ML estimates for possibly hypothetical materials (not calculations)

[ML-r2SCAN meta-GGA] amorphous Si79Y21 oxide (remark: a learned potential made the glass): predicted energy gap including band tails = 4.81 eV
[ML-HSE06 hybrid DFT] amorphous magnesium aluminum lanthanum silicon oxide (Mg₀.₅₁Al₀.₃₉La₀.₀₆Si₀.₀₄O₁.₂₆₅) (remark: a learned potential made the glass): predicted energy gap including band tails = 4.85 eV